GaTi16Zr3Hf14N2 in Pm-3m; ML-DFT-r2SCAN; DOS at EF 1.08 per eV per atom